Machine-learning estimates, not calculations

When SrPd5 (0001) on top of Co2AlSi2 (11-20) is calculated with ML-r²SCAN+rVV10, the interfacial work of separation is 3.73 J/m2.
When Mg2PN3 (100) on top of AlAs (100) is calculated with ML-r²SCAN+rVV10, the interfacial work of separation is 1.32 J/m2.
When I-4 Cu2ZnSnS4(100) on I4/mmm BaO2(001) is calculated with ML-r²SCAN+rVV10, the interfacial work of separation is 0.35 J/m2.
We ran ML-r²SCAN+rVV10 on Sm2O2Te (101) on top of Th3N4 (0001) and found that its interfacial work of separation is 1.16 J/m2.
When NbP (001) on top of Ti8C5 (01-12) is calculated with ML-r²SCAN+rVV10, the interfacial work of separation is 3.39 J/m2.
When Cmcm NiB(010) on I-4 Cu2ZnSnSe4(100) is calculated with ML-r²SCAN+rVV10 (remark: this method failed a lab check: work of separation), the interfacial work of separation is 1.16 J/m2.
When P63/mmc BaAgSb(0001) on P-3m1 SrMg2Sb2(0001) is calculated with ML-r²SCAN+rVV10, the interfacial work of separation is 0.84 J/m2.
When cubic CdSe (100) on top of KLaO2 (0001) is calculated with ML-r²SCAN+rVV10, the interfacial work of separation is 0.38 J/m2.